Surrogate-model predictions

Within estimated r2SCAN+rVV10, the AgScO2(01-12)/MgCl2(0001) interface is found to have a work per unit area to separate the interface into two free surfaces of 0.29 J/m2. the AuZn(110)/Hf2S(10-12) interface was studied in estimated r2SCAN+rVV10, where its work per unit area to separate the interface into two free surfaces equals 3.02 J/m2. Within estimated r2SCAN+rVV10, HfO2(110) (polar orthorhombic hafnia type) covered by Ru(0001) (remark: this method failed a lab check: a work of adhesion's change between two substrates) is found to have a reversible work per unit area to separate the interface into two free surfaces of 1.99 J/m2. the Ti3SiC2(0001)/BaI2(001) interface was studied in estimated r2SCAN+rVV10 (remark: this method failed a lab check: work of separation), where its work per unit area to separate the interface into two free surfaces equals 1.05 J/m2. Within estimated r2SCAN+rVV10, the Ru(0001)/ThCu2P2(10-11) interface (remark: this method failed a lab check: work of separation) is found to have a work per unit area to separate the interface into two free surfaces of 2.87 J/m2. the ZrB12(110)/OsAl2(101) interface was studied in estimated r2SCAN+rVV10 (remark: this method failed a lab check: work of separation), where its work per unit area to separate the interface into two free surfaces equals 3.69 J/m2. Within estimated r2SCAN+rVV10, the Ti3O(10-11)/Ca2SiO4(100) interface (remark: this method failed a lab check: work of separation) is found to have a work per unit area to separate the interface into two free surfaces of 1.43 J/m2. Within estimated r2SCAN+rVV10, the CoPt(100)/hexagonal CdS(0001)A interface (remark: this method failed a lab check: work of separation) is found to have a work per unit area to separate the interface into two free surfaces of 1.96 J/m2. Within estimated r2SCAN+rVV10, the Ag(110)/La2O2Se(0001) interface (remark: this method failed a lab check: work of separation) is found to have a work per unit area to separate the interface into two free surfaces of 0.73 J/m2. Within estimated r2SCAN+rVV10, the La2Si2O7(001)/Si3Ge(210) [diamond structure (310)] interface is found to have a work per unit area to separate the interface into two free surfaces of 1.47 J/m2. Within estimated r2SCAN+rVV10, the Cu2CdSnTe4(001)/P(010) interface is found to have a work per unit area to separate the interface into two free surfaces of 0.35 J/m2. Within estimated r2SCAN+rVV10, the ThTe(110)/V6Si5(110) interface is found to have a work per unit area to separate the interface into two free surfaces of 2.18 J/m2.